| Formula | Space group | System | Functional | Conduction band minimum below the vacuum level [eV] |
|---|---|---|---|---|
| Na$_4$TeO$_5$ (100) | I4/m, No. 87 | from the bulk band edges | ML-HSE06 | 1.80 |
| AlBiSe$_3$ (11$\bar{2}$0) | R3m, No. 160 | from the bulk band edges | ML-HSE06 | 4.25 |